Predictions of a model fitted to DFT for possibly hypothetical materials

glassy Sn13Si13Te4Se70 (at.%) was studied in ML-r2SCAN+rVV10 (remark: a learned potential made the glass), where its density equals 4.3 g/cm³.
Within ML-r2SCAN with HSE06 band edges, β-Ga2O3(-201) with a rhenium monosilicide overlayer (remark: this method failed a lab check) is found to have an electron barrier of -0.1 eV.
the amorphous alumina/TiZn interface was studied in ML-r²SCAN (remark: a learned potential made the glass; this method failed a lab check), where its effective work function equals 3.9 eV.
Within ML-r²SCAN, amorphous SiO2/HfO2 with an oxide layer of 75% Sn and 25% In (remark: a learned potential made the glass; this method failed a lab check; the HfO2 is largely crystalline) is found to have a threshold shift of -0.04 V.
the (211) cubic Cd3In surface (space group Pm-3m) was studied in ML-r²SCAN, where its surface energy equals 0.4 J/m2.
Within ML-r2SCAN+U, hexagonal SrGe(BO3)2 (space group P63/mmc) is found to have a hole mass of 2.6 m_e.
Within ML-r²SCAN, hexagonal TaMnB4 (space group P6/mmm) is found to have a formation energy of -0.5 eV/atom.
Within an ML model of a learned potential, amorphous Ga52Mg48 oxide is found to have a density of 3.7 g/cm³.
Within ML-r2SCAN+rVV10 with HSE06 band edges, P42/mnm titanium dioxide (110) grown on Pm-3m cesium chloride (110) is found to have a valence offset (film less substrate) of -0.2 eV.
monoclinic Ca2LaCu4Ga2 (space group C2/m) was studied in ML-r²SCAN, where its plasma frequency equals 3.6 eV.
Within ML-r²SCAN, monoclinic Ba3AlIn4F16 (space group Cc) is found to have an electronic permittivity by r2SCAN of 2.9.
the amorphous hafnium oxide/Ta3Ag interface was studied in ML-r²SCAN (remark: a learned potential made the glass), where its unrelaxed work of separation equals 1.8 J/m².
Fm-3m calcium telluride (100) grown on I41/amd yttrium phosphate (100) was studied in ML-r2SCAN+rVV10 with HSE06 band edges, where its valence offset (film less substrate) equals 4.1 eV.
Within ML-r²SCAN, cubic La3FeIn (space group Pm-3m) is found to have a formation energy of -0.2 eV/atom.
A native ruthenium interstitial in hexagonal LuCu2RuH7 (space group P63/mmc) was studied in ML-r2SCAN with HSE06 band edges (remark: further charges may be stable), where its transition level above valence band (+1/0) equals 1.4 eV.
Within ML-r²SCAN, Y2(CN2)3 (space group Pnma) is found to have an electronic permittivity of 3.8.
Within ML-r²SCAN, the (100) surface of Ni5W4 (space group P21/m) is found to have a surface energy of 2.9 J/m2.
monoclinic Au12In3Ga (space group C2) was studied in ML-r²SCAN, where its plasma frequency equals 6.4 eV.
a-SiO2/(W,Sm)Ox/a-HfO2 (W:Sm = 75:25 in the interlayer) was studied in ML-r²SCAN (remark: a learned potential made the glass; this method failed a lab check; the HfO2 is largely crystalline), where its threshold shift equals -0.26 V.
Within ML-r2SCAN+rVV10, glassy W22Sn18Sb21S39 (at.%) (remark: a learned potential made the glass) is found to have a Young's modulus of 43 GPa.
Interstitial H in Bi2WO6 (space group Aea2) was studied in an ML model of the study of a defect (r2SCAN, against HSE06's band edges) (remark: further charges may be stable), where its defect's formation energy in mid-gap, under the growth that favours it equals -0.2 eV.
Within ML-HSE06 + SOC, InAlSb (18.75% In)/In0.9375Al0.0625As0.75Sb0.25 on GaSb(001) (remark: this method failed a lab check) is found to have a hole barrier from the first layer into the second of 0.1 eV.
Within ML-r²SCAN, cubic Cr3Pd (space group Pm-3n) (remark: without LO-TO splitting) is found to have a highest zone-center phonon of 266 cm-1.
Within ML-r2SCAN+U, monoclinic TaNb3Fe2O14 (space group Cm) is found to have an electron effective mass of 5 m_e.